Estimated by a model fitted to DFT

| crystal | functional | remark | result |
|---|---|---|---|
| LaCuO$_3$(01$\bar{1}$2) (R$\bar{3}$c)/ZnTe(100) (F$\bar{4}$3m) | surrogate r2SCAN+rVV10 | this method failed a lab check: work of separation | work per unit area to separate the interface into two free surfaces 1.49 J/m^2 |
| PtTe$_2$(0001) (P$\bar{3}$m1)/BaNbO$_3$(110) (Pm$\bar{3}$m) | surrogate r2SCAN+rVV10 | - | work per unit area to separate the interface into two free surfaces 0.61 J/m^2 |
| La(110) (Fm$\bar{3}$m)/TaN(10$\bar{1}$1) (P$\bar{6}$2m) | surrogate r2SCAN+rVV10 | - | work per unit area to separate the interface into two free surfaces 3 J/m^2 |
| TlInTe$_2$(110) (I4/mcm)/Gd$_2$Ti$_2$O$_7$(110) (Fd$\bar{3}$m) | surrogate r2SCAN+rVV10 | - | work per unit area to separate the interface into two free surfaces 0.36 J/m^2 |
| TaC(100) (Fm$\bar{3}$m)/PbS(100) (Fm$\bar{3}$m) | surrogate r2SCAN+rVV10 | this method failed a lab check: work of separation | work per unit area to separate the interface into two free surfaces 0.83 J/m^2 |
| LiZn(111) (Fd$\bar{3}$m)/Cr(111) (Im$\bar{3}$m) | surrogate r2SCAN+rVV10 | - | work per unit area to separate the interface into two free surfaces 2.96 J/m^2 |
| Hf$_3$Ge$_2$(100) (P4/mbm)/Th(100) (Fm$\bar{3}$m) | surrogate r2SCAN+rVV10 | - | work per unit area to separate the interface into two free surfaces 2.98 J/m^2 |
| Y$_5$Si$_3$(0001) (P6$_3$/mcm)/CuAl$_2$(110) (I4/mcm) | surrogate r2SCAN+rVV10 | - | work per unit area to separate the interface into two free surfaces 2.86 J/m^2 |
| P4/mmm TaRu(101) on Fd-3m LaMg2(110) | surrogate r2SCAN+rVV10 | - | work per unit area to separate the interface into two free surfaces 2.89 J/m^2 |
| W(110) on Sr-ended SrMoO3(001) (cubic perovskite structure) | surrogate r2SCAN+rVV10 | this method has passed no lab check, and failed one on pairs that react | reversible work per unit area to separate the interface into two free surfaces 1.43 J/m^2 |
| orthorhombic perovskite-type SrHfO$_3$(001)/Y(0001) interface | surrogate r2SCAN+rVV10 | this method failed a lab check: a work of adhesion's change between two substrates | reversible work per unit area to separate the interface into two free surfaces 1.78 J/m^2 |
| Ti$_3$Al(10$\bar{1}$0) (P6$_3$/mmc)/SrAgP(10$\bar{1}$4) (P6$_3$/mmc) | surrogate r2SCAN+rVV10 | this method failed a lab check: work of separation | work per unit area to separate the interface into two free surfaces 2.15 J/m^2 |
| Ir(111) (Fm$\bar{3}$m)/MoO$_2$(100) (P4$_2$/mnm) | surrogate r2SCAN+rVV10 | - | work per unit area to separate the interface into two free surfaces 2.23 J/m^2 |
| Ru(0001) on Al2O3(0001) (corundum structure) | surrogate r2SCAN+rVV10 | this method failed a lab check: a work of adhesion's change between two substrates | reversible work per unit area to separate the interface into two free surfaces 1.17 J/m^2 |
| TlCl(100) (Pm$\bar{3}$m)/Sr$_3$Ti$_2$O$_7$(001) (I4/mmm) | surrogate r2SCAN+rVV10 | - | work per unit area to separate the interface into two free surfaces 0.43 J/m^2 |
| Pt(001) on PbWO4(001) (scheelite structure) | surrogate r2SCAN+rVV10 | this method failed a lab check: a work of adhesion's change between two substrates | reversible work per unit area to separate the interface into two free surfaces 0.84 J/m^2 |
| Ibam Ba2ZnAs2(010) on Fm-3m LiI(100) | surrogate r2SCAN+rVV10 | - | work per unit area to separate the interface into two free surfaces 0.38 J/m^2 |
| PtTe(0001) (R$\bar{3}$m)/Al$_2$O$_3$(100) (C2/m) | surrogate r2SCAN+rVV10 | this method failed a lab check: work of separation | work per unit area to separate the interface into two free surfaces 0.32 J/m^2 |
| VIr$_3$(110) (Pm$\bar{3}$m)/Na(100) (Im$\bar{3}$m) | surrogate r2SCAN+rVV10 | - | work per unit area to separate the interface into two free surfaces 2 J/m^2 |
| NiGe(011) (Pnma)/GeAsSe(001) (Pnna) | surrogate r2SCAN+rVV10 | this method failed a lab check: work of separation | work per unit area to separate the interface into two free surfaces 0.44 J/m^2 |
| Nb$_3$Te(100) (Pm$\bar{3}$n)/AuZn(110) (Pm$\bar{3}$m) | surrogate r2SCAN+rVV10 | - | work per unit area to separate the interface into two free surfaces 2.74 J/m^2 |
| HfO$_2$(110) (Fm$\bar{3}$m)/SiO$_2$(100) (P4$_1$2$_1$2) | surrogate r2SCAN+rVV10 | - | work per unit area to separate the interface into two free surfaces 2.96 J/m^2 |
| ScSe(100) (Fm$\bar{3}$m)/NdMg$_2$(100) (Fd$\bar{3}$m) | surrogate r2SCAN+rVV10 | - | work per unit area to separate the interface into two free surfaces 1.21 J/m^2 |
| V$_2$AlC(0001) (P6$_3$/mmc)/Ir$_4$Si$_5$(001) (P2$_1$/m) | surrogate r2SCAN+rVV10 | - | work per unit area to separate the interface into two free surfaces 4.58 J/m^2 |